Machine-learning estimates, not calculations

ML-estimated r2SCAN+rVV10 run on 413 MAX phase AlTi4N3(0001) deposited on rhombohedral Sb2Te2Se(0001) (remark: this method failed a lab check: work of separation) finished: work of separation W_sep = 2.4 J/m²
ML-estimated r2SCAN+rVV10 run on Fm-3m ScSb(100) on I4/m Ti5Te4(110) finished: work of separation W_sep = 0.56 J/m²
ML-estimated r2SCAN+rVV10 run on tetragonal Y2BiO2(001) deposited on tetragonal V8N(100) finished: work of separation W_sep = 3.04 J/m²
ML-estimated r2SCAN+rVV10 run on hexagonal LaGa2(0001) deposited on tetragonal Sn(100) finished: work of separation W_sep = 2.1 J/m²
ML-estimated r2SCAN+rVV10 run on Ni(001) on Y2Si2O7(111) (thortveitite type) (remark: this method failed a lab check: a work of adhesion's change between two substrates) finished: work of separation W_sep = 1.22 J/m²
ML-estimated r2SCAN+rVV10 run on I4/mcm BaTe2(101) on P63mc InN(10-10) finished: work of separation W_sep = 1.46 J/m²
ML-estimated r2SCAN+rVV10 run on P-3m1 CaMg2Sb2(10-11) on P4/nmm SnO(001) finished: work of separation W_sep = 0.32 J/m²
ML-estimated r2SCAN+rVV10 run on tetragonal Ca4Sb2O(001) deposited on orthorhombic Y3TaO7(010) finished: work of separation W_sep = 0.81 J/m²
ML-estimated r2SCAN+rVV10 run on orthorhombic SrSn(111) deposited on tetragonal ZrAl3(001) finished: work of separation W_sep = 1.41 J/m²
ML-estimated r2SCAN+rVV10 run on Sn(100) on Al-terminated Ti3AlC2(0001) (312 MAX type) (remark: this method has passed no lab check, and failed one on pairs that react) finished: work of separation W_sep = 1.53 J/m²
ML-estimated r2SCAN+rVV10 run on I-42d SiO2(101) on R-3 ZnTiO3(0001) finished: work of separation W_sep = 1.7 J/m²
ML-estimated r2SCAN+rVV10 run on Im-3m W(110) on Pnma Ca2Ge(001) (remark: this method failed a lab check: work of separation) finished: work of separation W_sep = 2.18 J/m²
ML-estimated r2SCAN+rVV10 run on orthorhombic CrB(010) deposited on orthorhombic BaPd(010) finished: work of separation W_sep = 1.56 J/m²
ML-estimated r2SCAN+rVV10 run on Im-3m Ir3Ge7(100) on Fm-3m RbF(100) (remark: this method failed a lab check: work of separation) finished: work of separation W_sep = 0.46 J/m²
ML-estimated r2SCAN+rVV10 run on tetragonal HfSiS(001) deposited on cubic BeSe(100) (remark: this method failed a lab check: work of separation) finished: work of separation W_sep = 0.96 J/m²
ML-estimated r2SCAN+rVV10 run on rhombohedral Bi4Se3(0001) deposited on fcc Co(111) finished: work of separation W_sep = 1.42 J/m²